# Machine-learning estimates (not simulated directly)

ML-DFT-r2SCAN run on Au2Pd8Al3 (P2/m) finished: luminous transmittance of a 10 nm thick film = 27.9 %
ML-DFT-r2SCAN run on trigonal MgLaTeO6 (P-31c) finished: luminous transmittance of a 10 nm thick film = 96 %